Estimates for ideal, clean interfaces

Q: What does surrogate r2SCAN+rVV10 give for hexagonal WC (10-10)/cubic Pb (111)?
A: The work of separation is 1.97 J/m².

Task: estimate the surrogate r2SCAN+rVV10 result for monoclinic CoGe (100)/orthorhombic Ni2Si (100).
Answer: work of separation 3.41 J/m²

Q: What does surrogate r2SCAN+rVV10 give for orthorhombic CaAg (111)/tetragonal Ba2Nb5O9 (001)?
A: The work of separation is 1.81 J/m².

Task: estimate the surrogate r2SCAN+rVV10 result for orthorhombic Si2N2O (100)/tetragonal CdAs2 (110).
Answer: work of separation 1.57 J/m²

Q: What does surrogate r2SCAN+rVV10 give for orthorhombic Cu3Ge (001)/rhombohedral Ti5Al2C3 (0001)?
A: The work of separation is 4.02 J/m².

Q: What does surrogate r2SCAN+rVV10 give for Re (0001)/anti-CdI2-structured Nb2C (01−12) (remark: this method has passed no lab check, and failed one on pairs that react)?
A: The work of separation is 4.08 J/m².

Task: estimate the surrogate r2SCAN+rVV10 result for tetragonal NbRu (101)/cubic V3Si (100).
Answer: work of separation 4.77 J/m²

Task: estimate the surrogate r2SCAN+rVV10 result for tetragonal Pt2Si (101)/orthorhombic Pd3Te2 (021).
Answer: work of separation 2.3 J/m²

Task: estimate the surrogate r2SCAN+rVV10 result for CuPd (110)/berlinite-structured GaPO4 (01−12) (remark: this method failed a lab check: a work of adhesion's change between two substrates).
Answer: work of separation 0.83 J/m²

Task: estimate the surrogate r2SCAN+rVV10 result for cubic FeNi3 (100)/cubic MgCu2 (100).
Answer: work of separation 3.73 J/m²

Q: What does surrogate r2SCAN+rVV10 give for cubic Na (100)/tetragonal WB (001)?
A: The work of separation is 1.39 J/m².

Q: What does surrogate r2SCAN+rVV10 give for cubic VN (100)/cubic Mo (111)?
A: The work of separation is 3.01 J/m².

Q: What does surrogate r2SCAN+rVV10 give for hexagonal Hf (10-11)/rhombohedral RbLaS2 (10-11) (remark: this method failed a lab check: work of separation)?
A: The work of separation is 1.25 J/m².

Q: What does surrogate r2SCAN+rVV10 give for hexagonal ZrB2 (10-11)/cubic ZrO2 (110) (remark: this method failed a lab check: work of separation)?
A: The work of separation is 2.01 J/m².

Task: estimate the surrogate r2SCAN+rVV10 result for hexagonal Ru7B3 (0001)/cubic PbF2 (111) (remark: this method failed a lab check: work of separation).
Answer: work of separation 1.23 J/m²

Task: estimate the surrogate r2SCAN+rVV10 result for cubic Li (100)/tetragonal Zr3Si (100).
Answer: work of separation 1.81 J/m²